# Properties predicted by machine learning for known or invented materials (not first-principles results)

With ML-r2SCAN, we obtain for a film of ZrB2 on AlSb(001) an interface energy of 2.0 J/m².